A fitted model's guesses for real and hypothetical materials (not calculations)

ML-RPBE predicts that the (0001) surface of Zr4SnSe8 (space group R-3m) has a DFT-RPBE COOH adsorption energy of 0.0 eV.
ML-r2SCAN predicts that zinc blende PoZn (110) has a DFT-r2SCAN NH3 adsorption energy of -0.7 eV.
ML-RPBE predicts that N4Pt3Sb3Sr8 (310) (space group I422) has an energy of hydrogen adsorption with the revised Perdew–Burke–Ernzerhof (RPBE) functional of -0.7 eV.
an ML model of the study of adsorption in HSE06+D4 (starting from r2SCAN's structures) predicts that CSeZr2 (0001) (space group P63/mmc) has a ΔE_ads(H2O) at the HSE06-D4 level of -1.5 eV.